Estimates, from a fitted model

For each compound: ML-estimated fundamental band gap [eV]; ML-estimated modulus of elasticity [gigapascals]
Cs3Cr2As3S12 | 1.51 26
WSe1.4Te0.6 | 1.38 80
PdAg2S2 | 0.66 42
Cu3Sb6S10Br | 1.30 46
Mo6AgInSe3S11 | 1.07 90
Ge0.04Pb0.96CO3 | 4.27 60
LiErTe2 | 1.86 53
MgAs2H10O10 (P-1) | 5.49 44